Estimates, from a fitted model

For each compound: ML-estimated band gap [eV]; ML-estimated coefficient of thermal conductivity [W/(m K)]; ML-estimated Debye temperature Θ_D [K]
CaH4C2O6: 4.7 1.94 400
Sr1.8Zn0.2NiTeO6: 3.8 2.42 397
Zn0.97Co0.03S: 3.6 10.9 339
Li4Hf3F14: 6.2 2.93 366
GeHg2Se3.99Te0.01: 1.2 0.69 167
Cu0.5Pb1.75Se4Si: 1.3 0.464 172
Nb3ScO10: 3.5 2.22 502
Ni0.7Zn0.3O: 3.5 9.8 548
Li0.06Cu0.94O: 1.5 5.3 367
Fe3Se2NO11: 2.5 2.61 342
Bi0.29Sb1.71Te3: 0.20 1.17 166
ErBaGe4N7: 3.4 4.53 483
Rb2PdSe10: 1.5 0.77 157
Pb0.96Eu0.04Te: 0.38 1.74 167
Zn1.92Ir0.08O: 2.0 2.85 318
Li2V3O7: 1.0 2.80 490
SrSbO2I: 3.2 1.20 203
MgGeAs2: 1.5 8.4 296
In1.58Ga0.42HgSe4: 1.5 0.98 178
InAgSiS4: 2.9 0.84 237
Fe0.7Al0.3Cl3: 2.5 1.63 195
LiP4: 1.4 5.5 373
CdIn2Se2.4S1.6: 2.0 2.19 192
Rb0.1BaAg1.9GeS4: 2.1 0.57 211
Al0.6In0.24As0.4P0.76: 1.5 3.89 350
BaRb2SiO4: 5.5 1.06 267
GaN0.57As0.43: 1.4 13.9 438
Sn4CuNbK2: 0.65 2.93 184
TaK3O4: 4.7 1.65 262
Li2In1.6Ga0.4GeS6: 3.4 2.14 278
LiCsCl2: 8.2 0.77 198
C4Cl5N2NdO7W: 3.3 1.68 207